* Au2 Hf1 In1 Ti1 in Amm2, #38, V_Au migration, path: the easiest: ML-r2SCAN on a learned potential's paths E_m 1.19 eV